Estimated by a model fitted to DFT

Within ML-HSE06, an In–Se defect pair (In_Hf–Se_O) in monoclinic hafnium oxide (P21/c) is found to have a binding energy ((In_Hf–Se_O)′ from In_Hf′ + Se_O^{×}, energy released on pairing) of 0.56 eV.